formula & space group & method & result \\
\hline
hexagonal Ti$_5$V$_8$In$_5$W$_4$ & P6$_3$mc & ML-DFT-r2SCAN & plasma frequency 1.4 eV \\
LaScN2 & P3121, trigonal & ML-HSEsol & predicted band gap 2.9 eV \\